Calculated results with some random noise added

With approximate HSE, we obtain for the (v_{N}–Li_{Al}) defect complex in aluminum nitride (AlN) a trap level Et − Ev (0/1+) of 2.16 eV.

Calculations on the (Y_{Hf}–Al_{Hf}) defect complex in baddeleyite-type HfO₂ with approximate HSE (remark: the host may rearrange around Al_Hf–Y_Hf(0)) yield an Eb for neutral pair from neutral constituents (> 0 is attractive) of 1.95 eV.

Calculations on Ga on Hf's site next to Si on Hf's site in HfZrO4 [Pc] (an ordered alloy) with approximate HSE (remark: the host may rearrange around Ga_Hf–Si_Hf(+1); the host may rearrange around Ga_Hf–Si_Hf(+2)) yield a trap level Et − Ev (1+/2+) of 0.72 eV.

Calculations on Ge on Si's site next to N on Si's site in diamond cubic Si [Fd-3m] with approximate HSE yield an Eb for (Ge_{Si}–N_{Si})⁰ from Ge_{Si}⁰ + N_{Si}⁰ (> 0 is attractive) of 0.28 eV.

With approximate HSE, we obtain for the (Zr_{Al}–C_{Al}) defect complex in alpha-Al₂O₃ [R3̄c, no. 167] (remark: C_Al–Zr_Al(0) has rearranged away from the named sites; C_Al–Zr_Al(-2) has rearranged away from the named sites; the host may rearrange around C_Al–Zr_Al(-2)) a trap level Et − Ev (2-/0) of 5.53 eV.

Calculations on Ti on Hf's site next to a vacancy of Si in HfSiO4 [I41/amd] with approximate HSE (remark: Ti_Hf–v_Si(0) can rearrange into a lower defect; the host may rearrange around Ti_Hf–v_Si(0); Ti_Hf–v_Si can rearrange into a lower defect; v_Si(0) can rearrange into a lower defect; v_Si can rearrange into a lower defect) yield an Eb for neutral pair from neutral constituents (> 0 is attractive) of 0.43 eV.

With approximate HSE, we obtain for the (v_{S}–Ta_{Mo}) defect complex in 2H-MoS₂ [P6₃/mmc, no. 194] an Eb for (Ta_{Mo}–v_{S})¹⁻ from Ta_{Mo}¹⁻ + v_{S}⁰ (> 0 is attractive) of -0.26 eV.

Calculations on S migration by the interstitial mechanism in SiC [P63mc] (4H, charge 0) with approximate HSE yield a migration barrier within the (0 0 1) plane of 1.33 eV.

With approximate HSE, we obtain for Al on Si's site next to C on O's site in α-quartz SiO2 [P3221] (remark: Al_Si–C_O(-3) has rearranged away from the named sites; Al_Si–C_O(-3) may not be converged) an Eb for Fermi energy at the conduction band edge (> 0 is attractive) of -1.79 eV.

With approximate r²SCAN, we obtain for Mo migration by the interstitial mechanism in Sc2O3 [Ia-3] (bixbyite, charge +2, unpaired electrons: 2) a barrier to long-range migration in three dimensions of 2.51 eV.

With approximate HSE, we obtain for the (v_{Cd}–Br_{Te}) defect complex in cadmium telluride (CdTe) a trap level Et − Ev (1-/1+) of 0.14 eV.

Calculations on the (Mg_{Ga}–As_{Ga}) defect complex in gallium arsenide (GaAs) with approximate HSE yield a trap depth Ec − Et (0/1+) of 0.81 eV.